* cubic YN(100) on top of SiO$_2$(110) (I$\bar{4}$2d): ML-r²SCAN+rVV10 interface dipole -3.87 eV